Estimates for ideal, clean interfaces

crystal & functional & ideal work of separation (W$_{sep}$) [J/m^2] \\
\hline
film of In(110) on Zr$_9$S$_2$(001) & ML-estimated r2SCAN+rVV10 & 2.76 \\
film of Pt$_2$Si(112) on TbAs(100) & ML-estimated r2SCAN+rVV10 & 1.85 \\